| Formula | Symmetry | System | Functional | Remark | Result |
|---|---|---|---|---|---|
| (112)-oriented Sn4InAu5 surface | I4/mmm, tetragonal | - | ML-RPBE | - | ΔE_OH* (RPBE) 0.2 eV |
| MgCd2Te3 | Cc, monoclinic | Fe_Mg, under the most favorable growth conditions for the defect | ML-r2SCAN+rVV10 with HSE06 band edges | further charges may be stable | formation energy ΔEf with the Fermi level at the center of the bandgap 0.5 eV |
| (01-12)-oriented Na5Sb2Ir3 surface | R-3m, rhombohedral | - | ML-RPBE | - | ΔE_O (RPBE) 0.0 eV |
| TlAl3P4 | Pna21, orthorhombic | (Al_Tl + Tl_Al) defect complex, charge: 0 | ML-r²SCAN | - | close anti-site pair energy -0.1 eV |
| Pu2O2Te | P-3m1 | - | ML-HSE | - | predicted energy gap 1.1 eV |
| amorphous Bi69Si17Ti14 oxide | - | - | ML-r²SCAN | a learned potential made the glass | zero-frequency dielectric constant 24 |
| TiAl (101)/B-type pentoxide-type Ta2O5 (100) | - | - | ML-r2SCAN+rVV10 | this method failed a lab check | work of separation 1.9 J m⁻² |
| Zr | Fm-3m | dilute Hf solute | ML-r²SCAN | - | solution energy relative to the elemental solute 0.2 eV |
| CeTi4Sn | F-43m | Ce and Sn on each other's sites, charge: 0 | ML-r²SCAN | - | close anti-site pair energy 0.8 eV |
| Si2PbSe2S4 | C2/c, monoclinic | - | ML-r2SCAN and r2SCAN+rVV10 | - | high-frequency dielectric constant 6.4 |
| (121)-oriented K2CuNpO6 surface | I4/m, tetragonal | - | ML-r²SCAN | - | ionization potential (IP) 5.9 eV |
| RbLaSe2 | R-3m | - | ML-r2SCAN+rVV10 and HSE06 | - | high-frequency dielectric constant 4.7 |
| MgPt on amorphous Al2O3 | - | - | ML-r²SCAN | a learned potential made the glass | unrelaxed Wad 1.9 J m⁻² |
| glassy Fe57Nb27Si16 | - | - | ML-r²SCAN | a learned potential made the glass | formation energy 0.0 eV/atom |
| Fm-3m SrO(100) on P21/m In6S7(001) | - | - | ML-r2SCAN+rVV10 with HSE06 band edges | - | VBO (SrO relative to In6S7) -1.2 eV |
| amorphous Mo39Al37Sr24 oxide | - | - | ML-r²SCAN | a learned potential made the glass | zero-frequency dielectric constant 10 |